Crystal & Symmetry & Case & Method & Remark & Result \\
\hline
(110) triclinic Bi2AgF12 surface & #2 & from the bulk band edges & ML-r2SCAN+rVV10 & - & ionization energy 9.83 eV \\
(001) orthorhombic VBaTlS4 surface & #62 & from the bulk band edges & ML-HSE & - & ionization energy 5.62 eV \\
amorphous Ge44Si39Se17 & - & - & ML-r2SCAN+rVV10 & a learned potential made the glass & formation energy 0.06 eV atom⁻¹ \\
β-Al1.25In0.5Ga0.25O3/β-Al0.75Ga1.25O3, pseudomorphic on β-AlGaO3(010) & - & - & an ML model of a dielectric-dependent hybrid + spin-orbit coupling & this method failed a lab check & valence band lineup (first layer measured from the second layer) -0.11 eV \\
InAs0.6875P0.3125/Zn0.875Mg0.125S0.125Se0.875, pseudomorphic on InP(001) & - & - & ML-HSE06 + spin-orbit coupling & this method failed a lab check & valence band lineup (first layer measured from the second layer) 0.85 eV \\
SrFe2F6 & C2/m & - & ML-r2SCAN+U and HSE06 & - & static ε_r 6.8 \\
(-112) triclinic BiGd2SbO7 surface & #2 & from the bulk band edges & ML-r²SCAN & - & ionization energy 6.05 eV \\
amorphous Sb23Si5Se51S21 & - & - & ML-HSE & a learned potential made the glass & predicted band gap excluding tail states 1.77 eV \\
amorphous SiO2/HfO2 stack with an oxide layer whose cations are 75% dysprosium and 25% neodymium & - & - & ML-r²SCAN & a learned potential made the glass; this method failed a lab check; the HfO2 is largely crystalline & threshold voltage shift -0.440 V \\
amorphous Si0.93Y0.07O0.942N0.682 & - & - & ML-r2SCAN+rVV10 & a learned potential made the glass & formation energy -2.13 eV atom⁻¹ \\
tetragonal Cs2BaO2 & #141 & Sb_O & ML-r2SCAN with HSE06 band edges & further charges may be stable & charge-state transition level (0/+) referenced to the VBM 1.26 eV \\
monoclinic AlZnGeN3 & #9 & - & ML-r²SCAN & - & optical dielectric constant calculated with r2SCAN 4.99 \\
hexagonal Ti2N2O & #194 & - & ML-r²SCAN & - & B_0 235 GPa \\
triclinic IrNi7Co4 & #2 & - & ML-r2SCAN, quasi-harmonic to first order & - & direction-averaged linear expansion coefficient α_L(300 K) computed with the r2SCAN functional 11.1 ppm/°C \\
monoclinic NbRb2Se2S & #12 & - & ML-r2SCAN+rVV10 & - & electron effective mass m* 1.61 m₀ \\
monoclinic Y3ONP2 & #12 & - & ML-r²SCAN & - & clamped-ion dielectric permittivity ε(∞) 7.71 \\